Compound, Functional, Remark, Electron barrier [eV]
"silicon (111) with a LaGa₂ overlayer, with Sn segregated at the interface", ML-r2SCAN with HSE06 band edges, this method failed a lab check, 0.37
silicon (100) with a tungsten mononitride overlayer, ML-r2SCAN with HSE06 band edges, this method failed a lab check, 0.39
gallium antimonide (100) with a VSn₂ overlayer, ML-r2SCAN with HSE06 band edges, this method failed a lab check, 0.51
gallium nitride (0001) with a Ti₃Ir overlayer, ML-r2SCAN with HSE06 band edges, this method failed a lab check, 0.48
SiGe (100) with a zirconium trialuminide overlayer, ML-r2SCAN with HSE06 band edges, this method failed a lab check, 0.48
F-terminated diamond (100) with an AuIn₂ overlayer, ML-r2SCAN with HSE06 band edges, this method failed a lab check, 1.14
c-BN (110) with an iron overlayer, ML-r2SCAN with HSE06 band edges, this method failed a lab check, 2.96
3C-SiC (110) with a trimolybdenum silicide overlayer, ML-r2SCAN with HSE06 band edges, this method failed a lab check, 0.54
"silicon (111) with a ditungsten boride overlayer, with Ag segregated at the interface", ML-r2SCAN with HSE06 band edges, this method failed a lab check, 0.53
indium phosphide (110) with a Zr₅Si₃ overlayer, ML-r2SCAN with HSE06 band edges, this method failed a lab check, 0.32
6H-SiC (0001) with a La₃S₄ overlayer, ML-r2SCAN with HSE06 band edges, this method failed a lab check, 0.40
germanium (100) with a Nb₃Ir overlayer, ML-r2SCAN with HSE06 band edges, this method failed a lab check, 0.51
SiGe (110) with a PtZn overlayer, ML-r2SCAN with HSE06 band edges, this method failed a lab check, 0.75
zinc oxide (0001̄) with a Ti₂Cu₃ overlayer, ML-r2SCAN with HSE06 band edges, this method failed a lab check, 0.11
diamond (100) with a ScCu overlayer, ML-r2SCAN with HSE06 band edges, this method failed a lab check, 4.12
aluminum nitride (101̄0) with a titanium disilicide overlayer, ML-r2SCAN with HSE06 band edges, this method failed a lab check, 2.31